Q: What does ML-r2SCAN with HSE06 band edges give for substitutional P on the Mg site in TaMg₂N₃ (C2/m, #12) (in the growth that favours it most) (remark: further charges may be stable)?
A: The formation energy with Fermi level in mid gap is 0.81 eV.

Task: estimate the ML-r2SCAN+rVV10 with HSE06 band edges result for Mg vacancy in MgSiAs2 (I-42d) (in the growth that favours it most) (remark: further charges may be stable).
Answer: formation energy with Fermi level in mid gap 1.65 eV

Q: What does ML-r2SCAN with HSE06 band edges give for Er on Sr's site in Ba3Sr4Mg3O10 (I-42m) (in the growth that favours it most) (remark: further charges may be stable)?
A: The formation energy with Fermi level in mid gap is -0.49 eV.

Q: What does ML-r2SCAN with HSE06 band edges give for substitutional Sc on the Si site in Cd₄SiS₆ (Cc, #9) (in the growth that favours it most) (remark: further charges may be stable)?
A: The formation energy with Fermi level in mid gap is 1.24 eV.

Q: What does an ML model of the study of a defect (r2SCAN, against HSE06's band edges) give for Co on V's site in BaV8O21 (P-1) (remark: further charges may be stable)?
A: The defect's formation energy in mid-gap, under the growth that favours it is 2.50 eV.

Task: estimate the ML-r2SCAN with HSE06 band edges result for a La-site vacancy in La₂SrO₄ (Cmcm, #63) (in the growth that favours it most) (remark: further charges may be stable).
Answer: formation energy with Fermi level in mid gap 1.67 eV

Q: What does ML-r2SCAN with HSE06 band edges give for substitutional Br on the S site in Cu₄Sc₂Ge₃Se₃S₆ (Imm2, #44) (in the growth that favours it most) (remark: further charges may be stable)?
A: The formation energy with Fermi level in mid gap is 0.92 eV.

Q: What does ML-r2SCAN+rVV10 with HSE06 band edges give for substitutional Tm on the Ca site in TiCa₂Se₄ (Pnma, #62) (in the growth that favours it most) (remark: further charges may be stable)?
A: The formation energy with Fermi level in mid gap is 0.07 eV.

Q: What does an ML model of the study of a defect (r2SCAN, against HSE06's band edges) give for substitutional Br on the N site in ZnCaSrN₂ (I4mm, #107) (remark: further charges may be stable)?
A: The defect's formation energy in mid-gap, under the growth that favours it is 2.08 eV.

Task: estimate the ML-r2SCAN+rVV10 with HSE06 band edges result for substitutional N on the Se site in Zn₂OSe (Cm, #8) (in the growth that favours it most) (remark: further charges may be stable).
Answer: formation energy with Fermi level in mid gap 2.12 eV

Task: estimate the ML-r2SCAN with HSE06 band edges result for H in an interstitial position in HfGeBr₄Cl₂ (P1, #1) (in the growth that favours it most) (remark: further charges may be stable).
Answer: formation energy with Fermi level in mid gap 1.69 eV

Q: What does ML-r2SCAN with HSE06 band edges give for interstitial Te in Hg₇Be₇Te₁₄S (P1, #1) (in the growth that favours it most) (remark: further charges may be stable)?
A: The formation energy with Fermi level in mid gap is 1.87 eV.

Q: What does ML-r2SCAN+rVV10 with HSE06 band edges give for an In-on-Li antisite in In₂Li₂TeS₃ (C2, #5) (in the growth that favours it most) (remark: further charges may be stable)?
A: The formation energy with Fermi level in mid gap is 0.32 eV.

Task: estimate the ML-r2SCAN+rVV10 with HSE06 band edges result for substitutional Cl on the O site in CsOH·3H₂O (P2₁/c, #14) (in the growth that favours it most) (remark: further charges may be stable).
Answer: formation energy with Fermi level in mid gap 0.98 eV

Task: estimate the ML-r2SCAN+rVV10 with HSE06 band edges result for substitutional N on the Se site in Rb₄Th₂P₆Se₁₈ (P1̄, #2) (in the growth that favours it most) (remark: further charges may be stable).
Answer: formation energy with Fermi level in mid gap 1.36 eV

Task: estimate the ML-r2SCAN+rVV10 with HSE06 band edges result for H in an interstitial position in ScSiSe₃ (R3̄, #148) (in the growth that favours it most) (remark: further charges may be stable).
Answer: formation energy with Fermi level in mid gap 1.44 eV

Q: What does an ML model of the study of a defect (r2SCAN, against HSE06's band edges) give for Ru on Be's site in BeZnSi2As4 (I-4) (remark: further charges may be stable)?
A: The defect's formation energy in mid-gap, under the growth that favours it is 2.04 eV.

Q: What does ML-r2SCAN with HSE06 band edges give for substitutional Pt on the Sr site in ZnSrPF (P4/nmm, #129) (in the growth that favours it most) (remark: further charges may be stable)?
A: The formation energy with Fermi level in mid gap is 2.97 eV.

Task: estimate the ML-r2SCAN+rVV10 with HSE06 band edges result for substitutional Ti on the Al site in AlInAg₂Se₄ (I4̄, #82) (in the growth that favours it most) (remark: further charges may be stable).
Answer: formation energy with Fermi level in mid gap 0.70 eV

Q: What does ML-r2SCAN+rVV10 with HSE06 band edges give for Au on P's site in NaSbP2S6 (P21/c) (in the growth that favours it most) (remark: further charges may be stable)?
A: The formation energy with Fermi level in mid gap is 1.51 eV.

Q: What does ML-r2SCAN+rVV10 with HSE06 band edges give for Br vacancy in SnPO3Br (P21/c) (in the growth that favours it most) (remark: further charges may be stable)?
A: The formation energy with Fermi level in mid gap is 1.30 eV.

Task: estimate the ML-r2SCAN+rVV10 with HSE06 band edges result for substitutional Mn on the Ga site in AlGa₂Sb₃ (I4̄m2, #119) (in the growth that favours it most) (remark: further charges may be stable).
Answer: formation energy with Fermi level in mid gap 0.40 eV

Q: What does ML-r2SCAN with HSE06 band edges give for substitutional N on the O site in NbGaSr₂O₆ (I4/m, #87) (in the growth that favours it most) (remark: further charges may be stable)?
A: The formation energy with Fermi level in mid gap is 1.68 eV.

Task: estimate the ML-r2SCAN+rVV10 with HSE06 band edges result for substitutional Ta on the Cu site in Al₂CuAgTe₄ (I4̄, #82) (in the growth that favours it most) (remark: further charges may be stable).
Answer: formation energy with Fermi level in mid gap 3.23 eV

Task: estimate the ML-r2SCAN with HSE06 band edges result for a Zr-on-Ra antisite in ZrRaF₆ (Cmme, #67) (in the growth that favours it most) (remark: further charges may be stable).
Answer: formation energy with Fermi level in mid gap -2.47 eV

Task: estimate the ML model of the study of a defect (r2SCAN, against HSE06's band edges) result for Ag in an interstitial position in ZrSnBe₂As₄ (Pc, #7) (remark: further charges may be stable).
Answer: defect's formation energy in mid-gap, under the growth that favours it 1.52 eV

Q: What does ML-r2SCAN+rVV10 with HSE06 band edges give for substitutional In on the Hg site in HgBaSe₂ (Pmc2₁, #26) (in the growth that favours it most) (remark: further charges may be stable)?
A: The formation energy with Fermi level in mid gap is -0.13 eV.

Task: estimate the ML-r2SCAN with HSE06 band edges result for Cr on Zn's site in ZnWO4 (P2/c) (in the growth that favours it most) (remark: further charges may be stable).
Answer: formation energy with Fermi level in mid gap -0.98 eV

Q: What does ML-r2SCAN with HSE06 band edges give for substitutional Br on the S site in zinc thiogallate (I4̄, #82) (in the growth that favours it most) (remark: further charges may be stable)?
A: The formation energy with Fermi level in mid gap is 0.77 eV.

Task: estimate the ML-r2SCAN+rVV10 with HSE06 band edges result for a Sn-site vacancy in SnSr₂SbP (P2₁/m, #11) (in the growth that favours it most) (remark: further charges may be stable).
Answer: formation energy with Fermi level in mid gap 1.60 eV

Q: What does ML-r2SCAN with HSE06 band edges give for interstitial Sc in Pt₂Sc₂O₇ (Fd3̄m, #227) (in the growth that favours it most) (remark: further charges may be stable)?
A: The formation energy with Fermi level in mid gap is 6.12 eV.

Task: estimate the ML-r2SCAN with HSE06 band edges result for substitutional Mg on the La site in TaLaBa₂O₆ (P2₁/c, #14) (in the growth that favours it most) (remark: further charges may be stable).
Answer: formation energy with Fermi level in mid gap 0.15 eV